We used a machine-learned model to estimate what the named method would give for every value below; these are not calculations or measurements. Some random noise has been added.

For the neutral complex binding energy of a single O vacancy and the Fe_i defect on neighbouring sites in rhombohedral LaAlO3, ML-HSE06 yields 1.47 eV.
This section concerns Al2O3 (R-3c) containing a single Cu interstitial and an extra Zn atom between lattice sites as nearest neighbours, whose pair dissociation energy (energy needed to split the neutral pair into isolated neutral defects) in ML-HSE06 is -0.7 eV.
We consider a complex of the vanadium interstitial and a single Se atom replacing O at nearest-neighbour separation in TiO2 (P42/mnm), for which the ML-HSE06 pair dissociation energy (energy needed to split the neutral pair into isolated neutral defects) is 0.2 eV.
For a defect pair in rutile GeO2 with La at a site normally held by Ge next to interstitial Mo, the pair binding energy (energy of the isolated neutral defects minus that of the neutral pair) at the ML-HSE06 level of theory is 4.48 eV.
For a single Pt adatom in the first coordination shell of Be occupying one W site in monolayer WSe2, ML-HSE06 gives the association energy (energy released on pairing, with all species neutral) as 4.1 eV.
The ML-HSE06 prediction for the pairwise binding energy of a single Br atom replacing Te with substitutional Bi on the Te site as its nearest neighbour in zinc-blende ZnTe (remark: all defects neutral) is about 1.4 eV.
Evaluating the pairing energy (isolated neutral defects minus neutral pair, positive if bound) for an extra Hf atom between lattice sites and the Au_i defect on neighbouring sites in C with ML-HSE06 gives 3.02 eV.
The binding energy (energy released when two neutral defects form a neutral pair) that ML-HSE06 assigns to substitutional Bi on the S site next to a single Na atom replacing W in monolayer WS2 is 0.5 eV.
Applied to a pair of adjacent defects in Si2N2O (Cmc21) comprising a single P atom replacing O and substitutional Ni on the N site, ML-HSE06 gives the neutral binding energy (referenced to the two isolated neutral defects, positive if pairing is favoured) as about 1.5 eV.
Turning to the nearest-neighbour pair of an interstitial N atom and Bi at a site normally held by Te in zinc-blende CdTe, the ML-HSE06 neutral-pair binding energy (positive when the pair is more stable than its separate neutral parts) amounts to 1.33 eV.
Modelling the first-neighbour pair formed by one Sc atom in an interstitial position and Cd at a site normally held by Si in 4H-SiC with ML-HSE06, one finds that the pair dissociation energy (energy needed to split the neutral pair into isolated neutral defects) is 4.1 eV.
For litharge-type SnO containing the Be_Sn substitutional defect and the Cl_i defect as nearest neighbours, the binding energy (separated minus paired, all defects neutral) expected from ML-HSE06 is about 1.8 eV.
According to ML-HSE06, the binding energy for S on the O sublattice paired with F occupying one O site at nearest-neighbour distance in polar orthorhombic HfO2 (remark: all defects neutral) equals 0.0 eV.
At the ML-HSE06 level, the binding energy (neutral pair relative to its separate neutral parts, positive if bound) for an adsorbed S atom next to the P_S substitutional defect in monolayer MoS2 is 2.0 eV.
Turning to the first-neighbour pair formed by interstitial W and F substituting for S in bulk 2H-MoS2, the ML-HSE06 association energy (energy released on pairing, with all species neutral) amounts to about 1.6 eV.
For a pair of adjacent defects in HfO2 (Pca21) comprising a single Y atom replacing Hf and an extra Sc atom between lattice sites (remark: all defects neutral), the binding energy at the ML-HSE06 level of theory is 5.9 eV.
